Ba5Sr2O5(O2)2 in I4/mmm
functional: ML-DFT-r2SCAN
CBM effective mass: 0.8 m₀

Tl2CoBrCl3 in P-1
functional: ML-r²SCAN+U
CBM effective mass: 15 m₀

C11H14O5 in P21
functional: ML-r²SCAN+rVV10
CBM effective mass: 8 m₀

Fr2IF in P4/nmm
functional: ML-r²SCAN+rVV10
CBM effective mass: 0.3 m₀

MnH2Se2O8 in P21/c
functional: ML-DFT-r2SCAN
CBM effective mass: 0.6 m₀

K4O(NO2)2 in Ccce
functional: ML-DFT-r2SCAN
CBM effective mass: 10 m₀

Na2Ag6GeP2O11 in Pmn21
functional: ML-DFT-r2SCAN
CBM effective mass: 0.5 m₀

C28H30N4O14S2 in P-6m2
functional: ML-r²SCAN+rVV10
CBM effective mass: 8 m₀